| Crystal | Symmetry | Theory | Remark | Result |
|---|---|---|---|---|
| ZnIrSbO6 | P42nm, #102 | ML-HSE | - | estimated Eg 1.7 eV |
| a-(Al2O3)0.37(SiO2)0.438(MgO)0.192 | - | ML-r²SCAN with HSE06's shift | a learned potential made the glass; this method failed a lab check | estimated Tauc bandgap Eg 5.8 eV |